C$_{16}$H$_{14}$OS (space group R3) | ML-r2SCAN meta-GGA (remark: without LO-TO splitting) | highest Γ-point phonon frequency: 3087 cm⁻¹
ZnFeTe$_2$ (space group P$\bar{4}$m2) | ML-r²SCAN+rVV10 (remark: without LO-TO splitting) | highest Γ-point phonon frequency: 207 cm⁻¹
ThZrSiGe (space group P2$_1$/m) | ML-r2SCAN meta-GGA (remark: without LO-TO splitting) | highest Γ-point phonon frequency: 320 cm⁻¹
TlIO$_3$ (space group Pmn2$_1$) | ML-r2SCAN meta-GGA (remark: without LO-TO splitting) | highest Γ-point phonon frequency: 759 cm⁻¹
Sr4Nb2O9 (space group P-3c1) | ML-r2SCAN meta-GGA (remark: without LO-TO splitting) | highest Γ-point phonon frequency: 749 cm⁻¹
Pb(SInN)$_2$ (space group C2/c) | ML-r²SCAN+rVV10 (remark: without LO-TO splitting) | highest Γ-point phonon frequency: 957 cm⁻¹
BaCo$_4$Sb$_2$O$_{12}$ (space group I$\bar{4}$c2) | ML-r²SCAN+U (remark: without LO-TO splitting) | highest Γ-point phonon frequency: 750 cm⁻¹
ZnSiO$_3$ (space group I$\bar{4}$m2) | ML-r2SCAN meta-GGA (remark: without LO-TO splitting) | highest Γ-point phonon frequency: 1055 cm⁻¹
La$_6$ScTe$_8$ (space group R$\bar{3}$) | ML-r²SCAN+rVV10 (remark: without LO-TO splitting) | highest Γ-point phonon frequency: 173 cm⁻¹
NdYTe$_2$W$_3$O$_{16}$ (space group I4/mmm) | ML-r2SCAN meta-GGA (remark: without LO-TO splitting) | highest Γ-point phonon frequency: 974 cm⁻¹
Y$_3$Tl$_2$B$_3$O$_{12}$ (space group Ia$\bar{3}$d) | ML-r2SCAN meta-GGA (remark: without LO-TO splitting) | highest Γ-point phonon frequency: 1065 cm⁻¹
SmSCl (space group R$\bar{3}$m) | ML-r²SCAN+rVV10 (remark: without LO-TO splitting) | highest Γ-point phonon frequency: 292 cm⁻¹
Ag2CuPtO4 (space group Cm) | ML-r2SCAN meta-GGA (remark: without LO-TO splitting) | highest Γ-point phonon frequency: 630 cm⁻¹
La2OS2 (space group Pnma) | ML-r2SCAN meta-GGA (remark: without LO-TO splitting) | highest Γ-point phonon frequency: 462 cm⁻¹
SrTi$_2$NiAsPO$_{12}$ (space group P1) | ML-r2SCAN meta-GGA (remark: without LO-TO splitting) | highest Γ-point phonon frequency: 1044 cm⁻¹
ordered Ba$_2$GeTe$_{2.5}$Se$_{2.5}$ (space group P31m) | ML-r²SCAN+rVV10 (remark: without LO-TO splitting) | highest Γ-point phonon frequency: 273 cm⁻¹
NaNiTiTaO$_6$ (space group Pc) | ML-r²SCANh (remark: without LO-TO splitting) | highest Γ-point phonon frequency: 869 cm⁻¹
Zr$_2$Sc$_2$Ti$_4$O$_{15}$ (space group P6$_3$/m) | ML-r²SCAN0 (remark: without LO-TO splitting) | highest Γ-point phonon frequency: 903 cm⁻¹
CdNi$_3$Ag$_4$Pd$_4$F$_{24}$ (space group Fm$\bar{3}$m) | ML-r²SCAN+U (remark: without LO-TO splitting) | highest Γ-point phonon frequency: 538 cm⁻¹
ScInS3 (space group P63/mmc) | ML-r2SCAN meta-GGA (remark: without LO-TO splitting) | highest Γ-point phonon frequency: 373 cm⁻¹
La$_2$MgO$_4$ (space group I4/mmm) | ML-r2SCAN meta-GGA (remark: without LO-TO splitting) | highest Γ-point phonon frequency: 648 cm⁻¹
Sr2GeTe2S2 (space group P21/m) | ML-r²SCAN+rVV10 (remark: without LO-TO splitting) | highest Γ-point phonon frequency: 387 cm⁻¹
Gd$_2$Mg$_2$O$_5$ (space group R$\bar{3}$m) | ML-r²SCANh (remark: without LO-TO splitting) | highest Γ-point phonon frequency: 644 cm⁻¹
CsBrNF (space group P4/mmm) | ML-r²SCAN+rVV10 (remark: without LO-TO splitting) | highest Γ-point phonon frequency: 1550 cm⁻¹
USe5O16 (space group P2) | ML-r²SCAN+U (remark: without LO-TO splitting) | highest Γ-point phonon frequency: 1003 cm⁻¹
CsBiSnTe3 (space group Cm) | ML-r²SCAN+rVV10 (remark: without LO-TO splitting) | highest Γ-point phonon frequency: 144 cm⁻¹
KLiPtCl$_6$ (space group P312) | ML-r²SCAN+rVV10 (remark: without LO-TO splitting) | highest Γ-point phonon frequency: 357 cm⁻¹
Ti$_3$Ge$_4$PdSe$_4$O$_8$ (space group C2/m) | ML-r²SCAN+rVV10 (remark: without LO-TO splitting) | highest Γ-point phonon frequency: 778 cm⁻¹
Mg$_2$SiO$_4$ (space group R$\bar{3}$) | ML-r2SCAN meta-GGA (remark: without LO-TO splitting) | highest Γ-point phonon frequency: 995 cm⁻¹
Na$_3$Al$_7$P$_{18}$ (space group R$\bar{3}$) | ML-B3LYP (remark: without LO-TO splitting) | highest Γ-point phonon frequency: 499 cm⁻¹
BeSiB$_2$N$_4$ (space group I$\bar{4}$2m) | ML-r2SCAN meta-GGA (remark: without LO-TO splitting) | highest Γ-point phonon frequency: 1032 cm⁻¹
K$_2$ZrW$_3$O$_{12}$ (space group R$\bar{3}$m) | ML-r²SCANh (remark: without LO-TO splitting) | highest Γ-point phonon frequency: 997 cm⁻¹